Estimated by a model fitted to DFT

Compound; Theory; Remark; Result
LaN(100) (Fm3̄m) on RbBr(100) (Fm3̄m); estimated r²SCAN+rVV10; -; ideal work of separation (W_sep) 0.3 J/m^2
Pd(001) coating on Ti-terminated Ti₅Si₃(0001) (Mn5Si3 structure); estimated r²SCAN+rVV10; this method has passed no lab check, and failed one on pairs that react; separation work 4.89 J/m^2
TaB₂(101̄2) (P6/mmm) on CuI(100) (F4̄3m); estimated r²SCAN+rVV10; this method failed a lab check: work of separation; ideal work of separation (W_sep) 1.51 J/m^2
Hf₃Te₂(001) (I4/mmm) on MnAl(201) (P4/mmm); estimated r²SCAN+rVV10; -; ideal work of separation (W_sep) 0.8 J/m^2
4H SiC(101̄0) on Gd₂Ti₂O₇(100) (Fd3̄m); estimated r²SCAN+rVV10; -; ideal work of separation (W_sep) 1.8 J/m^2
Nb₂GaC(101̄0) (P6₃/mmc) on Pd(111) (Fm3̄m); estimated r²SCAN+rVV10; -; ideal work of separation (W_sep) 3.27 J/m^2
Cr₃C₂(001) (Pnma) on Sr₂Sn(001) (Pnma); estimated r²SCAN+rVV10; this method failed a lab check: work of separation; ideal work of separation (W_sep) 1.99 J/m^2
W(111) (Im3̄m) on LaRu₂(100) (Fd3̄m); estimated r²SCAN+rVV10; -; ideal work of separation (W_sep) 4.86 J/m^2